Estimates, from a fitted model

# ML-estimated temperature of fusion [K]; ML-estimated bulk modulus B [GPa]; ML-estimated Debye temperature [K]; ML-estimated thermal conductivity [W/(cm K)]
BrCl (No. 36) | 215 7.3 128 0.0125
DyTeF | 1731 60 236 0.0268
F4Se | 250 10.8 184 0.0128
Ti8W (No. 139) | 1692 112 293 0.123
RbC7 | 1908 90 499 0.57
YbS11 (No. 141) | 574 14.2 187 0.0169
MgLu2Cl8 | 950 23.9 192 0.0152
FBr | 250 9.6 144 0.0132